Output of a DFT surrogate for materials that may not exist (not calculations).

- R-3m GeSb2Te4(0001) on P-62m CaAgAs(10-10): ML-r²SCAN+rVV10 (remark: this method failed a lab check) work of separation 0.76 J/m²
- Pm-3m Ti3AlN(111) on Fm-3m Rh(111): ML-r²SCAN+rVV10 (remark: this method failed a lab check) work of separation 6.20 J/m²